ordered Hf₀.₅Zr₀.₅As (P6₃mc, no. 186), (101̄0) surface plane by ML-r²SCAN -> adsorption energy of H2O by r2SCAN -1.20 eV
Y6Ti6PtN7 (P-3m1), (0001) surface by ML-r²SCAN -> adsorption energy of CO by r2SCAN -2.49 eV
MoPd₁₄Pt (P4/mmm, no. 123), (101) surface plane by ML-RPBE -> adsorption energy of NH2 by RPBE -0.22 eV
La₄PdO₈ (Cmmm, no. 65), (111) surface plane by ML-RPBE -> adsorption energy of CO by RPBE -0.89 eV
Co₃S₈ (R3̄, no. 148), (21̄1̄6) surface plane by ML-RPBE -> adsorption energy of OOH by RPBE 4.04 eV
Ti₃Pd₁₃P₁₆ (P2/m, no. 10), (100) surface plane by ML-r²SCAN -> adsorption energy of COOH by r2SCAN -0.88 eV
Hf₂Ti₄Al₄Sn₂N₃ (C222, no. 21), (110) surface plane by ML-r²SCAN -> adsorption energy of CO by r2SCAN -1.95 eV
Fe₄S₂GeSi₂ (Cmcm, no. 63), (112) surface plane by ML-r²SCAN -> adsorption energy of O by r2SCAN -0.45 eV
Ti₅MnCo₆ (Pn3̄m, no. 224), (100) surface plane by ML-r²SCAN -> adsorption energy of H2O by r2SCAN -0.94 eV
Mn₄Cr₁₀B₆Pd₂Au₃ (Cmmm, no. 65), (010) surface plane by ML-r²SCAN -> adsorption energy of F by r2SCAN 0.16 eV
CuAg (P4/mmm, no. 123), (111) surface plane by ML-BEEF-vdW, on RPBE's structures -> adsorption energy of S by BEEF-vdW -0.93 eV
Ho₂CoC (Immm, no. 71), (001) surface plane by ML-RPBE -> adsorption energy of OH by RPBE -2.24 eV
Hf2Zr2In2Si2C3 (R-3m), (0001) surface by an ML model of the study of adsorption in HSE06+D4 (starting from r2SCAN+rVV10's structures) -> adsorption energy of O by HSE06+D4 0.70 eV
SrIn₂AsP (Pnma, no. 62), (103) surface plane by an ML model of the study of adsorption in HSE06+D4 (starting from r2SCAN's structures) -> adsorption energy of H by HSE06+D4 -0.14 eV
HfTiNb₂Cr₃C₃N₅ (R3m, no. 160), (101̄16) surface plane by ML-RPBE -> adsorption energy of S by RPBE -1.31 eV
ZrScVGaN₄ (R3̄m, no. 166), (0001) surface plane by ML-BEEF-vdW, on RPBE's structures -> adsorption energy of O by BEEF-vdW 0.56 eV
NP-LaPdSn, (101) surface plane by ML-RPBE -> adsorption energy of N by RPBE -0.40 eV
Hf₂FeCo (Fm3̄m, no. 225), (111) surface plane by an ML model of the study of adsorption in HSE06+D4 (starting from r2SCAN's structures) -> adsorption energy of H by HSE06+D4 -1.13 eV
SrFe₂O₄ (Pnma, no. 62), (010) surface plane by ML-RPBE -> adsorption energy of N by RPBE 1.82 eV
TiAl₂Sn (P4₂/mmc, no. 131), (112) surface plane by ML-RPBE -> adsorption energy of OH by RPBE -1.26 eV
Pt₅Te₂ (C2/c, no. 15), (100) surface plane by ML-r²SCAN -> adsorption energy of H2O by r2SCAN -0.22 eV
BaRh₂Se₄ (P2₁/m, no. 11), (001) surface plane by ML-r²SCAN -> adsorption energy of O by r2SCAN 1.21 eV
Ti₅ZrCrC₅ (I4mm, no. 107), (001) surface plane by ML-r²SCAN -> adsorption energy of S by r2SCAN -3.58 eV
Ni₈PdCu (P4/m, no. 83), (310) surface plane by an ML model of the study of adsorption in HSE06+D4 (starting from r2SCAN's structures) -> adsorption energy of S by HSE06+D4 -2.32 eV